Calculated results with some random noise added

Compound & Symmetry & Case & Method & Result \\
\hline
Ga1 N1 & - & (Mn$_{\mathrm{Ga}}$–Ge$_{\mathrm{Ga}}$) defect complex & approximate DFT-HSE06 & (1+/0) thermodynamic transition level below the conduction band edge 1.69 eV \\
alpha-Al$_2$O$_3$ & R-3c & (V$_{\mathrm{O}}$–F$_{\mathrm{O}}$) defect complex & approximate DFT-HSE06 & (1+/0) thermodynamic transition level above the valence band edge 6.57 eV \\